# Learned estimates of DFT results for known or invented materials (not simulated directly)

Compound, Space group, System, Theory, Remark, Result
(102)-oriented tetragonal Nb4MoMn surface, #123, -, ML-r²SCAN, -, work function Φ 4.31 eV
monoclinic AlSnAsO4, P2_1, neodymium substituting for aluminum, ML-HSE, further charges may be stable; 4f levels left out, (0/1+) level relative to the valence band maximum 0.42 eV
rhombohedral ordered BeTe0.8Se0.2, #160, -, ML-HSE, -, estimated band gap 2.49 eV
orthorhombic Zr2SiAsSe2, #47, -, ML-r²SCAN, -, compression modulus 99 GPa
AlSb/In0.3125Al0.25Ga0.4375Sb heterojunction on Al0.0625Ga0.9375Sb(001), -, -, ML-HSE06+SOC, this method failed a lab check, band offset VBM(AlSb) − VBM(In0.3125Al0.25Ga0.4375Sb) -0.44 eV
(131)-oriented orthorhombic SrF2 surface, #64, -, ML-r²SCAN, -, ionisation energy 7.73 eV
BaSrTeO5, Cc, -, ML-r²SCAN, -, compression modulus 86 GPa
In0.625Al0.375As0.5Sb0.5/GaSb on GaSb(001), -, -, ML-HSE06+SOC, this method failed a lab check, band offset CBM(GaSb) − CBM(In0.625Al0.375As0.5Sb0.5) 0.18 eV
film of trigonal CaMg2Bi2(0001) on Co2Al(11-21) [P-62m], -, -, ML-r2SCAN+rVV10, this method failed a lab check, work of separation 1.77 J m⁻²
film of tetragonal WSi2(110) on trigonal Si3N4(10-10), -, -, ML-r2SCAN+rVV10, this method failed a lab check, work of separation 2.34 J m⁻²
Hf2Sc2Zn4RePt6, Cm, -, ML-GGA-PBEsol, -, estimated band gap 0.00 eV
triclinic Re10H12N2O8Bi2, #2, -, ML-r2SCAN+rVV10, -, estimated band gap 1.50 eV
HfMgTl3F9, Ccc2, -, ML-r²SCAN, -, compression modulus 38.9 GPa
(110)-oriented monoclinic LiScSn2O6 surface, #15, -, ML-r²SCAN, -, ionisation energy 7.20 eV
GaTaGeO5, Pnma, (010) surface, ML-r²SCAN, -, E_surf 0.30 J m⁻²
Zr3N, P6322, (10-10) surface, ML-r²SCAN, -, work function Φ 3.04 eV
amorphous Si74Zr13B13 oxide, -, -, ML-r2SCAN with HSE06's shift, a learned potential made the glass; this method failed a lab check, estimated Tauc gap energy ET 6.19 eV
(001)-oriented monoclinic CsGaS2 surface, #15, -, ML-r²SCAN, -, ionisation energy 5.12 eV
MgSiP2, Pca21, (110) surface, ML-r²SCAN, -, E_surf 0.84 J m⁻²
"amorphous gallium-germanium-antimony-selenium (25 at.% Ga, 29 at.% Ge, 36 at.% Sb and 10 at.% Se)", -, -, ML-r2SCAN+D3, a learned potential made the glass, estimated Eg excluding tail states 1.24 eV
Ba2TlNi6Bi6, P-1, -, ML-HSE, -, estimated band gap 0.00 eV
La2Al4O9, Pbam, -, ML-r²SCAN, without LO-TO splitting, highest phonon wavenumber at q = 0 (without LO–TO splitting) 939 cm^-1
Ni(001) on CoSi(001) (FeSi structure), -, -, ML-r2SCAN+rVV10, this method failed a lab check, work of separation 4.30 J m⁻²
triclinic C28H40O2, #2, -, ML-r2SCAN+rVV10, -, hole effective mass 10.1 m0
(001)-oriented orthorhombic Tm2Te5 surface, #63, -, ML-r2SCAN+rVV10, -, E_surf 0.24 J m⁻²
monoclinic NaBiP2Se6, #4, selenium-on-phosphorus antisite defect (SeP), ML-HSE, further charges may be stable, (0/1+) level relative to the valence band maximum 1.19 eV
AuAl2(111)–1L phosphorene interface, -, -, ML-r2SCAN+rVV10, -, unrelaxed work of separation W_sep 1.03 J m⁻²
tetragonal CrMnRh2, #123, -, ML-r²SCAN, -, plasma frequency ωp 5.18 eV
cubic Mn, #217, dilute Si impurity, ML-r²SCAN, -, enthalpy of solution from the pure element -0.95 eV
(213)-oriented tetragonal Ti10FeIr2Pt15 surface, #141, -, ML-RPBE, -, H adsorption energy (RPBE) -0.58 eV
a-Zr0.7Mg0.3O1.7 on GaN, -, -, ML-r2SCAN with hybrid band edges, a learned potential made the glass; this method failed a lab check, electron barrier height 1.51 eV
amorphous Hf21.3Ta6La6O66.7, -, -, ML-r2SCAN+rVV10, a learned potential made the glass, E 123 GPa